Neither calculated nor measured, every value below is a machine-learned model's estimate of what the named method would find. Some random noise has been added.

Surrogate HSE Eb (positive = bound) for neutral pair from neutral constituents for a nearest-neighbor Pt_i–C_i pair in molybdenite (MoS2) (P63/mmc): 1.49 eV.
For a vacancy of Si next to Y on Ge's site in zinc-blende SiGe (F-43m, an ordered alloy), the E_bind (neutral pair from neutral constituents, energy cost of separating the pair) at the surrogate HSE level of theory is about 3.3 eV.
System: boron occupying one Si site located at the Si(001)/Zn (hcp) boundary (remark: an idealized interface); functional: surrogate r²SCAN; segregation energy per atom (most stable interface position minus a position inside the semiconductor): -0.4 eV.
Modelling Zn at an interstitial site adjacent to Cd incorporated on the Ge sublattice in zinc-blende Si0.5Ge0.5 (an ordered alloy) with surrogate HSE, one finds that the binding energy of the complex (neutral defects, > 0 is attractive) is 2.14 eV.
